Estimated by a model fitted to DFT

Compound	Theory	Remark	Result
Rh(001) on B-ended Ta2B(001) (CuAl2 structure)	ML-estimated r2SCAN+rVV10	this method has passed no lab check, and failed one on pairs that react	separation work 5.63 J/m^2
Pnnm RuSb2(101) on P42/ncm AuBr(001)	ML-estimated r2SCAN+rVV10	-	ideal work of separation (W_sep) 0.37 J/m^2
I-4 ZnIn2Se4(001) on Pnma SrHfO3(010)	ML-estimated r2SCAN+rVV10	-	ideal work of separation (W_sep) 1.15 J/m^2
InBi(001) on PrMg(100)	ML-estimated r2SCAN+rVV10	-	ideal work of separation (W_sep) 1.67 J/m^2
SrMg(111) on YZn(100)	ML-estimated r2SCAN+rVV10	-	ideal work of separation (W_sep) 1.83 J/m^2
Cmcm ZrSi2(001) on P4/mmm TaRu(101)	ML-estimated r2SCAN+rVV10	-	ideal work of separation (W_sep) 4.02 J/m^2
Ta(110) on PtGe2(010)	ML-estimated r2SCAN+rVV10	-	ideal work of separation (W_sep) 3.76 J/m^2
SrMg(100) on ErMg(100)	ML-estimated r2SCAN+rVV10	-	ideal work of separation (W_sep) 1.66 J/m^2
P63/mmc Tc(10-11) on P6/mmm VB2(10-11)	ML-estimated r2SCAN+rVV10	-	ideal work of separation (W_sep) 4.61 J/m^2
NaBr(100) on ZnGa2O4(100)	ML-estimated r2SCAN+rVV10	-	ideal work of separation (W_sep) 0.78 J/m^2
Ti6O(0001) on Mo(111)	ML-estimated r2SCAN+rVV10	-	ideal work of separation (W_sep) 4.82 J/m^2
K2SO4(001) on SeO2(100)	ML-estimated r2SCAN+rVV10	-	ideal work of separation (W_sep) 0.22 J/m^2
Na2Se(111) on BaMgF4(010)	ML-estimated r2SCAN+rVV10	-	ideal work of separation (W_sep) 0.5 J/m^2
Pnma BaCu2Se2(001) on F-43m TaRuSb(110)	ML-estimated r2SCAN+rVV10	-	ideal work of separation (W_sep) 2.29 J/m^2
P63/mmc Ti2InN(0001) on Fm-3m InTe(100)	ML-estimated r2SCAN+rVV10	-	ideal work of separation (W_sep) 2.8 J/m^2
Mo2N(100) on LuMg(100)	ML-estimated r2SCAN+rVV10	-	ideal work of separation (W_sep) 3.04 J/m^2
Cu3Au(100) on InTaO4(110)	ML-estimated r2SCAN+rVV10	this method failed a lab check: work of separation	ideal work of separation (W_sep) 1.57 J/m^2
WSe2(0001) on MgBe2N2(0001)	ML-estimated r2SCAN+rVV10	-	ideal work of separation (W_sep) 0.33 J/m^2
Hf5Ge3(0001) on GaAs(111)A	ML-estimated r2SCAN+rVV10	this method failed a lab check: work of separation	ideal work of separation (W_sep) 2.7 J/m^2
YPt2(110) on Nb(110)	ML-estimated r2SCAN+rVV10	-	ideal work of separation (W_sep) 3.94 J/m^2
R-3m HgIn(10-14) on Pnma Li3PO4(100)	ML-estimated r2SCAN+rVV10	this method failed a lab check: work of separation	ideal work of separation (W_sep) 0.37 J/m^2
hexagonal BN(0001) on ThOTe(001)	ML-estimated r2SCAN+rVV10	-	ideal work of separation (W_sep) 0.34 J/m^2
Ta5B6(010) on RbAlF4(001)	ML-estimated r2SCAN+rVV10	this method failed a lab check: work of separation	ideal work of separation (W_sep) 0.25 J/m^2
Ni(111) on SrIn2O4(100)	ML-estimated r2SCAN+rVV10	this method failed a lab check: work of separation	ideal work of separation (W_sep) 2.35 J/m^2